Estimates for ideal, clean interfaces

At the estimated r2SCAN+rVV10 level, rhombohedral CdCl₂(0001) deposited on trigonal TiS₂(0001) shows an interface separation energy of 0.22 J/m^2. According to estimated r2SCAN+rVV10, cubic ThN(111) deposited on hexagonal Ta₂AlC(0001) has an interface separation energy of 3.98 J/m^2. At the estimated r2SCAN+rVV10 level, Cmcm YGe(001) on P-3m1 PdTe2(0001) shows an interface separation energy of 1.3 J/m^2. At the estimated r2SCAN+rVV10 level, rock-salt KI(110) deposited on cubic HfO₂(110) shows an interface separation energy of 0.52 J/m^2. According to estimated r2SCAN+rVV10, Pm-3m ZrRu(100) on Fm-3m PbTe(100) (remark: this method failed a lab check: work of separation) has an interface separation energy of 2.62 J/m^2. At the estimated r2SCAN+rVV10 level, Pnma HfSi(110) on I41/a CaZnF4(001) (remark: this method failed a lab check: work of separation) shows an interface separation energy of 1.28 J/m^2. According to estimated r2SCAN+rVV10, CuPd(110) on MgF2(100) (rutile structure) (remark: this method failed a lab check: a work of adhesion's change between two substrates) has a work of interfacial separation per unit area of 0.42 J/m^2. At the estimated r2SCAN+rVV10 level, pyrite-type CuS₂(110) deposited on rhombohedral CuAlO₂(011̄2) (remark: this method failed a lab check: work of separation) shows an interface separation energy of 0.81 J/m^2. At the estimated r2SCAN+rVV10 level, monoclinic Ir₄Si₅(001) deposited on InSe(0001) [P6̄m2] (remark: this method failed a lab check: work of separation) shows an interface separation energy of 0.71 J/m^2. According to estimated r2SCAN+rVV10, pyrochlore Bi₂Ir₂O₇(111) deposited on tetragonal RbN₃(100) (remark: this method failed a lab check: work of separation) has an interface separation energy of 0.63 J/m^2. According to estimated r2SCAN+rVV10, Al(111) on Ni2B(112) (CuAl2 structure) (remark: this method has passed no lab check, and failed one on pairs that react) has a work of interfacial separation per unit area of 4.05 J/m^2. At the estimated r2SCAN+rVV10 level, cubic CoAl₂O₄(110) deposited on palmierite-type Ba₃V₂O₈(011̄2) shows an interface separation energy of 1.63 J/m^2. At the estimated r2SCAN+rVV10 level, P63/mmc Ti3Al(0001) on Pnnm PtGe2(010) shows an interface separation energy of 3.24 J/m^2. At the estimated r2SCAN+rVV10 level, Cmcm CaSO4(001) on P-3m1 SrZn2P2(0001) shows an interface separation energy of 0.37 J/m^2. According to estimated r2SCAN+rVV10, Ti(0001)/Mo-ended MoB₂(0001) (remark: this method has passed no lab check, and failed one on pairs that react) has a work of interfacial separation per unit area of 4.75 J/m^2. According to estimated r2SCAN+rVV10, Fm-3m DyH2(111) on Pnma Sr2Ge(001) (remark: this method failed a lab check: work of separation) has an interface separation energy of 0.85 J/m^2. According to estimated r2SCAN+rVV10, cubic FeRh(100) deposited on tetragonal Sn(101) has an interface separation energy of 2.82 J/m^2. According to estimated r2SCAN+rVV10, tetragonal Hf₃Ge(110) deposited on bcc W(110) has an interface separation energy of 5.05 J/m^2. At the estimated r2SCAN+rVV10 level, cubic ScPt₃(100) deposited on fcc Co(111) shows an interface separation energy of 3.85 J/m^2. At the estimated r2SCAN+rVV10 level, I4/mcm Zr2Si(211) on P63/mmc Zn(10-10) shows an interface separation energy of 2.62 J/m^2. According to estimated r2SCAN+rVV10, cubic NiAl(110) deposited on orthorhombic Si₂N₂O(110) (remark: this method failed a lab check: work of separation) has an interface separation energy of 1.72 J/m^2. At the estimated r2SCAN+rVV10 level, B2 TiRe(111) deposited on orthorhombic AuSn₄(001) shows an interface separation energy of 3.44 J/m^2. At the estimated r2SCAN+rVV10 level, InSe(0001) [P6̄m2] deposited on tetragonal Ba₂HfS₄(001) shows an interface separation energy of 0.3 J/m^2. According to estimated r2SCAN+rVV10, fcc Pd(100) deposited on TiSi₂(010) [Cmcm] has an interface separation energy of 4.47 J/m^2. According to estimated r2SCAN+rVV10, orthorhombic ZrPtGe(001) deposited on fcc Cu(100) has an interface separation energy of 3.32 J/m^2. At the estimated r2SCAN+rVV10 level, tetragonal AgAlS₂(101) deposited on cubic MgAl₂O₄(100) shows an interface separation energy of 1.98 J/m^2. According to estimated r2SCAN+rVV10, Fd-3m ScNi2(100) on Fm-3m ErSb(100) has an interface separation energy of 2.2 J/m^2. At the estimated r2SCAN+rVV10 level, bcc Nb(110) deposited on half-Heusler LiZnP(110) (remark: this method failed a lab check: work of separation) shows an interface separation energy of 2.46 J/m^2. According to estimated r2SCAN+rVV10, cubic V₃Si(110) deposited on fcc Ac(110) has an interface separation energy of 2.7 J/m^2. At the estimated r2SCAN+rVV10 level, cubic Rb₂PtCl₆(110) deposited on cubic antiperovskite Ca₃PN(110) shows an interface separation energy of 1.4 J/m^2. According to estimated r2SCAN+rVV10, fcc Ni(111) deposited on cubic ScB₁₂(111) has an interface separation energy of 5.52 J/m^2. According to estimated r2SCAN+rVV10, monoclinic TiO(201̄) deposited on hexagonal Cr₂AlC(101̄0) has an interface separation energy of 1.79 J/m^2.